ML estimates (not calculations):

ZnI2 (I41/acd)
functional: ML-HSE06
optical dielectric constant: 4.08

CaCdAsH (P4/nmm)
functional: ML-r2SCAN
ε_∞ (r2SCAN): 9.3

Zn₈TeO₂S₅ (I-4)
functional: ML-r2SCAN
ε_∞ (r2SCAN): 5.85

YAl₃C₃ (R3m)
functional: ML-r2SCAN
optical dielectric constant: 10.2

LuYO₂S (P3m1)
functional: ML-HSE06
optical dielectric constant: 4.55

Ni₂SeO₂(LaO₃) (Pbam)
functional: ML-HSE06
optical dielectric constant: 4.25

BaSnBi₈Te₆Au₂S₁₀ (P1)
functional: ML-r2SCAN and r2SCAN+rVV10
optical dielectric constant: 13.6

NaAgSc2Te4 (I-4)
functional: ML-r2SCAN
ε_∞ (r2SCAN): 6.39

AgAsF₆ (silver hexafluoroarsenate) (Ia-3)
functional: ML-HSE06
optical dielectric constant: 2.11

CsY(TeO₄)₂ (I-4)
functional: ML-r2SCAN
optical dielectric constant: 3.54

Ba2CuAuI2O12 (P4/mmm)
functional: ML-HSE06
optical dielectric constant: 3.93

Sb2SiS6 (P-4)
functional: ML-r2SCAN
ε_∞ (r2SCAN): 6.67

BaGeS₃ (I4/mcm)
functional: ML-r2SCAN
ε_∞ (r2SCAN): 4.85

Sr₃La₂Te₂S₄ (R-3m)
functional: ML-r2SCAN and r2SCAN+rVV10
optical dielectric constant: 5.40

TiGeO₄ (Cmc2₁)
functional: ML-r2SCAN and r2SCAN+rVV10
optical dielectric constant: 4.90

MnZn2Ga2P4 (P2221)
functional: ML-r2SCAN
ε_∞ (r2SCAN): 11.4

Li₂RaSe₂ (I4/mmm)
functional: ML-r2SCAN
optical dielectric constant: 4.89

Tl₂Ni₃F₈ (R-3m)
functional: ML-r2SCAN+U and HSE06
optical dielectric constant: 2.67

CaCuSeF (P4/nmm)
functional: ML-r2SCAN and HSE06
optical dielectric constant: 5.15

GaAsF₆ (R-3)
functional: ML-HSE06
optical dielectric constant: 2.47

CuMn₂O₄ (copper manganite) (P2₁/c)
functional: ML-HSE06
optical dielectric constant: 5.96

Be₂Sn₃Ge₅S₁₅ (Cm)
functional: ML-r2SCAN
optical dielectric constant: 6.25

Na₄Sr(CN₂)₃ (Im-3m)
functional: ML-r2SCAN
optical dielectric constant: 2.90

Al₄Ga₂Te₉ (I4₁md)
functional: ML-r2SCAN and r2SCAN+rVV10
optical dielectric constant: 6.83

Ba₆Cd₂Te₇S (P3)
functional: ML-r2SCAN
ε_∞ (r2SCAN): 5.84

Cu₃Fe₃TaSi₂O₁₄ (P321)
functional: ML-HSE06, on the structure from r2SCAN+U
optical dielectric constant: 3.81

Sr7Pa2Be6P12 (I4/mmm)
functional: ML-r2SCAN and r2SCAN+rVV10
optical dielectric constant: 9.6

NaGaOS (Cmcm)
functional: ML-HSE06
optical dielectric constant: 3.64

Zn₂GeS₄ (I-4)
functional: ML-r2SCAN
ε_∞ (r2SCAN): 5.70

VGeAsO₇ (P-1)
functional: ML-HSE06
optical dielectric constant: 3.73

LiAgCu₂TiTe₂S₂ (Cmm2)
functional: ML-r2SCAN
ε_∞ (r2SCAN): 7.06

Fr2NaTlCl6 (Fm-3m)
functional: ML-HSE06
optical dielectric constant: 3.00